Surrogate-model predictions

β-Ga2O3, interstitial Cl next to interstitial H by ML-predicted HSE06 (remark: shallow levels aren't counted) -> thermodynamic charge transition level (+2/+1) from the valence band 2.4 eV
anatase TiO2 [I41/amd], In_Ti-Zr_Ti complex by ML-estimated HSE06 (remark: shallow levels aren't counted) -> +1/0 charge-state transition energy above the VBM 0.71 eV
baddeleyite-type HfO2, complex of Cu substituting for Hf and a Ti atom occupying a Hf site by ML-estimated HSE06 (remark: shallow levels aren't counted) -> energy of the -1/-2 transition above the valence band top 1.98 eV
α-quartz SiO2, 1NN complex of the Cu_i defect with an empty O lattice site by estimated HSE06 (remark: shallow levels aren't counted) -> E(0/-1) − E_VBM 6.13 eV
A-La2O3, substitutional P on the La site immediately neighbouring the H_i defect by ML-estimated HSE06 (remark: shallow levels aren't counted) -> ε(+1/-1) − E_V 4.05 eV
bixbyite Sc2O3, empty O lattice site and a single Cl atom replacing O side by side by ML-predicted HSE06 (remark: shallow levels aren't counted) -> transition level above valence band (0/-1) 5.32 eV
rhombohedral LaAlO3, nearest-neighbor pair of tin replacing an aluminum atom and selenium in place of one oxygen atom by ML-HSE06 (remark: shallow levels aren't counted) -> ε(0/-1) above the valence band maximum 5.29 eV
α-Al2O3, K on the Al site paired with a Mn_Al substitution by ML-HSE06 (remark: shallow levels aren't counted) -> -2/-3 ionization level above the VBM 4.87 eV